* amorphous SnO2–SiO2 (81 mol% SnO2, 19 mol% SiO2): ML-r²SCAN+rVV10 (remark: a learned potential made the glass) Young's modulus 109 GPa
* Pt(001) on Ti-ended TiB2(0001) (aluminium diboride structure): ML-r²SCAN+rVV10 (remark: this method failed a lab check) separation work 6.4 J/m2
* KLi6PaRh3O12(101) [C2/m, #12]: ML-DFT (r2SCAN) work function 4.2 eV
* ordered MgNb0.25Ta1.75N3 [P-31m, #162], point defect V(N)^0, μ_N at the N-rich limit: ML-DFT (r2SCAN) formation energy E_f 2.9 eV
* amorphous HfO2–SiO2–GeO2 (70 mol% HfO2, 16 mol% SiO2, 14 mol% GeO2): ML-r²SCAN with HSE06's shift (remark: a learned potential made the glass; this method failed a lab check) predicted Tauc gap energy E_T 5.5 eV
* NiInAlTe4 [Pmma, #51]: ML-r²SCAN+rVV10 formation enthalpy -0.4 eV atom⁻¹
* LiMn2CuTe8 [Pm-3, #200]: ML-r²SCAN+rVV10 predicted electronic band gap 0.0 eV
* Ni7Hg8ZnO16 [C2/m, #12]: ML-r²SCANh predicted electronic band gap 1.9 eV